Estimated by a model fitted to DFT

According to estimated r2SCAN+rVV10, Fm-3m Ag(111) on P212121 BeO2H2(001) (remark: this method failed a lab check: work of separation) has a work of separation of 0.38 J/m2. At the estimated r2SCAN+rVV10 level, monoclinic ScNbO4(110)/rhombohedral GeTe(11-20) shows a work of separation of 0.48 J/m2. According to estimated r2SCAN+rVV10, Ti-terminated Ti5Si3(10−11) with a Fe(110) overlayer (remark: this method has passed no lab check, and failed one on pairs that react) has a work of separation of 4.25 J/m2. According to estimated r2SCAN+rVV10, bcc W(110)/orthorhombic BaAu2P4(001) (remark: this method failed a lab check: work of separation) has a work of separation of 3.62 J/m2. According to estimated r2SCAN+rVV10, hexagonal ZrNi3(10-10)/tetragonal PdHg(110) has a work of separation of 2.77 J/m2. At the estimated r2SCAN+rVV10 level, I-42m Cu2CdGeTe4(001) on Pnnm PtO2(110) shows a work of separation of 1.06 J/m2. At the estimated r2SCAN+rVV10 level, tetragonal SrGa4(112)/cubic NaCl(100) (remark: this method failed a lab check: work of separation) shows a work of separation of 0.31 J/m2. At the estimated r2SCAN+rVV10 level, rock-salt InTe(100)/chalcopyrite ZnSnSb2(110) (remark: this method failed a lab check: work of separation) shows a work of separation of 0.56 J/m2. According to estimated r2SCAN+rVV10, cubic YSb(100)/hexagonal LaGa2(0001) has a work of separation of 1.41 J/m2. According to estimated r2SCAN+rVV10, P63/mmc Ti(0001) on I4/mmm Bi2O2Se(103) (remark: this method failed a lab check: work of separation) has a work of separation of 3.84 J/m2. According to estimated r2SCAN+rVV10, I4/m Nb5Se4(110) on Im-3m Ta(110) has a work of separation of 2.86 J/m2. According to estimated r2SCAN+rVV10, orthorhombic IrGe(001)/orthorhombic Cu3Sn(100) has a work of separation of 2.45 J/m2. According to estimated r2SCAN+rVV10, Ba(110) on BiOCl(001) (matlockite structure) (remark: this method failed a lab check: a work of adhesion's change between two substrates) has a work of separation of 0.94 J/m2. At the estimated r2SCAN+rVV10 level, L10 MnPt(101)/tetragonal CoPt(001) shows a work of separation of 4.14 J/m2. At the estimated r2SCAN+rVV10 level, L21 Co2FeAl(110)/cubic Cs2PtCl6(110) (remark: this method failed a lab check: work of separation) shows a work of separation of 0.74 J/m2. According to estimated r2SCAN+rVV10, Pnma Ni2Ge(001) on C2/m AlNbO4(110) (remark: this method failed a lab check: work of separation) has a work of separation of 1.54 J/m2.